C impurity in Al at T = 900 K by ML-r²SCAN → GB segregation free energy -0.45 eV
In in an hcp Co matrix (T = 400 K) by ML-r²SCAN → GB segregation free energy -0.60 eV
S in Ni at 850 K by ML-r²SCAN → GB segregation free energy -1.20 eV
Hg in an hcp Co matrix (T = 600 K) by ML-r²SCAN → GB segregation free energy -0.63 eV
S impurity in Ir at T = 600 K by ML-r²SCAN → GB segregation free energy -1.87 eV
Bi impurity in Ni at T = 700 K by ML-r²SCAN → GB segregation free energy -1.15 eV
Fe in Ag at 550 K by ML-r²SCAN → GB segregation free energy -0.10 eV
Ge impurity in Co at T = 450 K by ML-r²SCAN → GB segregation free energy -0.33 eV
Sc impurity in Mo at T = 850 K by ML-r²SCAN → GB segregation free energy -0.48 eV
Cd impurity in Mo at T = 550 K by ML-r²SCAN → GB segregation free energy -1.01 eV
Pd in Al at 550 K by ML-r²SCAN → GB segregation free energy -0.38 eV
Sr impurity in Cu at T = 450 K by ML-r²SCAN → GB segregation free energy -1.99 eV
Zr impurity in Ru at T = 500 K by ML-r²SCAN → GB segregation free energy -0.66 eV
Sc in Al at 450 K by ML-r²SCAN → GB segregation free energy -0.39 eV
Sr impurity in Ag at T = 500 K by ML-r²SCAN → GB segregation free energy -0.94 eV
Tl in Ti at 750 K by ML-r²SCAN → GB segregation free energy -0.33 eV
In impurity in Ag at T = 550 K by ML-r²SCAN → GB segregation free energy -0.13 eV
Sn impurity in Pd at T = 800 K by ML-r²SCAN → GB segregation free energy -0.23 eV
Y impurity in Rh at T = 700 K by ML-r²SCAN → GB segregation free energy -1.18 eV
Co impurity in Rh at T = 550 K by ML-r²SCAN → GB segregation free energy -0.18 eV
Cl impurity in Pd at T = 400 K by ML-r²SCAN → GB segregation free energy -0.91 eV
Mo impurity in Ir at T = 750 K by ML-r²SCAN → GB segregation free energy -0.15 eV
Mg impurity in Co at T = 800 K by ML-r²SCAN → GB segregation free energy -0.51 eV
B impurity in Co at T = 750 K by ML-r²SCAN → GB segregation free energy -1.44 eV